Neural-network predictions for materials that may not exist (not simulated directly).

[ML-r2SCAN+rVV10] non-crystalline Zr41Se38Al21 (remark: a learned potential made the glass): mass density (ρ) = 5.27 g/cc
[ML-r2SCAN+rVV10] amorphous Si90Zr10 oxynitride with 69% N (remark: a learned potential made the glass): mass density (ρ) = 3.19 g/cc
[ML-r2SCAN+rVV10] amorphous Sn42Si32Ga26 oxide (remark: a learned potential made the glass): mass density (ρ) = 4.78 g/cc
[ML-r2SCAN+rVV10] amorphous Al85Pb8Nb7 oxide (remark: a learned potential made the glass): mass density (ρ) = 3.89 g/cc